ML estimates for known or invented materials (not calculations):

Ba3TaF11 [Cmcm] by ML-HSE06 -> estimated bandgap energy 7.23 eV
amorphous Mg60Mo16Ti15Zn9 oxide by ML-r²SCAN with HSE06's shift (remark: a learned potential made the glass; this method failed a lab check) -> estimated optical band gap Eg from the Tauc plot 4.06 eV
B6O10 [C2/m] by ML-r²SCAN+rVV10 -> estimated bandgap energy 5.15 eV
(110) NiH2SO surface [P42/mnm], from the bulk band edges by ML-r2SCAN -> valence band maximum below the vacuum level 5.37 eV
P63/mmc CuScO2(11-22) on P4/nmm LiOH(001) by ML-r²SCAN+rVV10 (remark: this method failed a lab check) -> interfacial work of separation 0.82 J/m^2
Au3Rh [P-6m2] by ML-r²SCAN+rVV10 -> elastic shear modulus 34.3 GPa
(100) RuZrY2 surface [Imm2] by ML-r²SCAN+rVV10 -> surface energy 1.37 J/m^2
SrNi3O4 [Pmmm], 300 K by ML-r2SCAN -> phonon thermal conductivity of the isotopically pure crystal 9.7 W m-1 K-1
Ir3Si (001) grown on zinc-blende BN (100) by ML-r²SCAN+rVV10 (remark: this method failed a lab check) -> interfacial work of separation 4.18 J/m^2
AlZnMg14 [Amm2] by ML-r2SCAN -> elastic shear modulus 21.2 GPa
In0.875Ga0.125As/Al0.125Ga0.875As0.5625Sb0.4375 on InP(001) by ML-HSE06+SOC (remark: this method failed a lab check) -> hole barrier from In0.875Ga0.125As into Al0.125Ga0.875As0.5625Sb0.4375 -0.19 eV
CdTe (100)/Sr3Sn2O7 (100) interface by ML-r²SCAN+rVV10 with HSE06 band edges -> hole barrier from CdTe into Sr3Sn2O7 2.04 eV
CoSi/AlGaN2 (0001) metal-semiconductor junction by ML-r2SCAN -> areal energy density of the interface 2.00 J/m^2
GaAs0.5625Sb0.4375/In0.5625Ga0.4375As0.5625P0.4375 interface, pseudomorphic on InP(001) by ML-HSE06+SOC (remark: this method failed a lab check) -> electron barrier from GaAs0.5625Sb0.4375 into In0.5625Ga0.4375As0.5625P0.4375 -0.21 eV
Eu2CuH6 [P1] by ML-r2SCAN -> E_f -0.49 eV atom⁻¹
(001) RuV2Ge6 surface [C222] by an ML model of the study of adsorption in HSE06 (starting from r²SCAN's structures) -> HSE06 ΔE_ads(F) -0.72 eV
(0001) Ir3Pt5Li surface [P-3m1] by ML-r2SCAN -> work function φ 5.42 eV
YThCu2SbSe4 [C2/m] by ML-r²SCAN+rVV10 -> effective mass of electrons 0.49 m0
MgLuSr6Ba4HO12 [P-1] by ML-HSE06 -> estimated bandgap energy 4.29 eV
crystalline MoScN2/a-Al2O3 by ML-r2SCAN (remark: a learned potential made the glass) -> work of separation with slabs frozen at the interface geometry 1.46 J/m^2
C7H5O2I [P21] by ML-r²SCAN+rVV10 -> compression modulus 12.8 GPa
non-crystalline Nb0.88Zr0.12O2.44 by ML-r²SCAN+rVV10 (remark: a learned potential made the glass) -> modulus of elasticity in tension 71 GPa
CaGa2O4 (calcium gallate) [Pna21], point defect Fe(Ca), in the growth regime where the defect forms most readily by ML-r²SCAN with HSE06 band edges (remark: further charges may be stable) -> defect formation energy E^f for a mid-gap Fermi level 0.59 eV
InScCs2H6 [C2/c] by ML-GW (G₀W₀@r²SCAN) -> estimated bandgap energy 3.59 eV